Approximate values from a learned model for possibly hypothetical materials (not calculations):

compound	symmetry	system	functional	remark	result
CoZn13 on top of gallium arsenide (100)	-	-	ML-DFT (r2SCAN)	-	interface energy 0.77 J/m²
a-Mg0.83Ba0.17Ox	-	-	ML-DFT (r2SCAN)	a learned potential made the glass	static dielectric constant 11.7
cubic Na10SrSi12	I-43m	-	ML-DFT (r2SCAN)	-	static permittivity 14.9
hexagonal V2GeN	P63/mmc	single Ge ↔ V site swap, charge: 0	ML-DFT (r2SCAN)	-	energy to exchange two nearby atoms 3.79 eV
film of TiSi2-type RuAl2(001) on monoclinic tantalum oxynitride (100)	-	-	ML-r2SCAN+rVV10	this method failed a lab check	work of separation 1.85 J/m²
triclinic K4In2TeO6	P1	-	ML-DFT (r2SCAN)	-	shear modulus 19.2 GPa
dizirconium silicide on top of indium phosphide (110)	-	-	ML-DFT (r2SCAN)	-	interface energy -0.04 J/m²
orthorhombic Zr3MoN5	Pnma	-	ML-DFT (r2SCAN)	-	energy of formation -1.48 eV per atom
orthorhombic La2BN3	Pmmn	-	ML-r2SCANh	-	estimated band gap 1.40 eV
La6Co3Ga	P3m1	-	ML-DFT (r2SCAN)	-	estimated band gap 0.00 eV
monoclinic ordered MgSiSb0.5P1.5	C2	at 300 K	ML-DFT (r2SCAN)	-	isotopically pure lattice thermal conductivity 13.9 W/(m K)
trigonal Hf3Te4S2	P3m1	-	ML-r2SCAN+rVV10	-	bulk modulus 30.7 GPa
V3S4	P63/m	neutral S vacancy, S-rich	ML-DFT (r2SCAN)	-	defect formation energy 3.33 eV
amorphous hafnium silicon oxynitride (Hf0.82Si0.18O1.854N0.098)	-	-	ML-r2SCAN+rVV10	a learned potential made the glass	formation energy -3.47 eV/atom
monoclinic Y3Ta3S8 (101)	C2/m	-	ML-DFT (r2SCAN)	-	work function 3.71 eV
trigonal KPu2Br6	P-31m	-	ML-r2SCAN+rVV10	-	estimated band gap 0.00 eV
film of cubic ytterbium(110) on tetragonal dinickel boride (101)	-	-	ML-r2SCAN+rVV10	this method failed a lab check	work of separation 3.29 J/m²
a-N2Ti2O9/4H-SiC gate stack	-	-	ML-r2SCAN with hybrid band edges	a learned potential made the glass; this method failed a lab check	electron barrier 0.33 eV
NaLi2Ga2Sn2Bi6	R-3m	-	ML-r2SCAN+rVV10	-	bulk modulus 34.3 GPa
a-Si0.57Mg0.35K0.08O1.53	-	-	ML-r2SCAN+rVV10	a learned potential made the glass	density 2.53 g/cm³
monoclinic Ba2SrBeO4	P21/m	-	ML-hybrid DFT (HSE06)	-	estimated band gap 4.15 eV
cubic Ac2ZnO4 (110)	Fd-3m	-	ML-DFT (r2SCAN)	-	surface energy 0.55 J/m²
monoclinic ZrSn14Nb	C2/m	-	ML-DFT (r2SCAN)	-	energy of formation 0.04 eV per atom
tetragonal YSc3Sn2	P4/mmm	-	ML-DFT (r2SCAN)	-	plasma frequency 2.43 eV
monoclinic K2Pt(CN)4Cl2	P21/c	-	ML-DFT (r2SCAN)	-	hole mass 4.4 m_e
Mg2GaSbN4	Pmn21	interstitial As, in the growth that favours it most	ML-r2SCAN with HSE06 band edges	further charges may be stable	formation energy with Fermi level in mid gap 5.61 eV
cubic Sr(BF4)F	Pm-3n	-	ML-DFT (r2SCAN)	-	mean electron mass 0.62 electron masses
orthorhombic GaTa3N6	Pna21	-	ML-DFT (r2SCAN)	-	shear modulus 102 GPa
film of delafossite PtCoO2(0001) on trigonal SrZn2As2(0001)	-	-	ML-r2SCAN+rVV10	this method failed a lab check	work of separation 3.35 J/m²
Mg2GaAl3Ge4	P-4m2	-	ML-DFT (r2SCAN)	-	plasma frequency 4.00 eV
ZnRh3O6	Cmmm	(010) surface	ML-DFT (r2SCAN)	-	adsorption energy of O by r2SCAN 2.43 eV
orthorhombic Sr4Ga10Cu2P6O37	Ima2	at 300 K	ML-r2SCAN+U	-	isotopically pure lattice thermal conductivity 1.20 W/(m K)